Machine-learned estimates follow: all values approximate what the named method would give, and none is a calculation or measurement. Some random noise has been added.

With exchange and correlation described by ML-predicted r2SCAN, the best-site segregation energy for As on a host lattice site sitting between the WNi4 film and the Si(110) surface (remark: an idealized interface) is about -0.52 eV.
Using ML-predicted HSE06, we find that the pairing energy (isolated neutral defects minus neutral pair, positive if bound) for silicon containing substitutional Zr on the Si site and substitutional Sn as nearest neighbours is 1.2 eV.
Here the segregation energy per atom (most stable interface position minus a position inside the semiconductor) for a single C atom replacing Si at the Ni2Ge/Si(110) interface (remark: an idealized interface) is given by ML-predicted r2SCAN as 0.1 eV.
The interface segregation energy obtained with ML-predicted r2SCAN for YRh on Si(001) with the Ta interstitial at the interface (remark: an idealized interface) is about -3.1 eV.
In ML-predicted HSE06, the pair binding energy (energy of the isolated neutral defects minus that of the neutral pair) associated with the nearest-neighbour pair of Se substituting for O and N substituting for O in monoclinic HfO2 is -0.21 eV.
The predicted segregation energy (minimum dopant energy over interface sites minus its energy within the semiconductor) for substitutional N on the Si site at the interface of SiGe(001) with an overlayer of Tm (remark: an idealized interface), using ML-predicted r2SCAN, is -4.2 eV.
Note that the ML-predicted r2SCAN work of separation (relaxed, with the impurity staying on whichever surface gives the lower energy) for Pd(001) in contact with Al2O3(11-20) (corundum structure) across an interface containing 5.6 N atoms per square nanometre (remark: not checked against measurements) is about 0.4 J/m2.
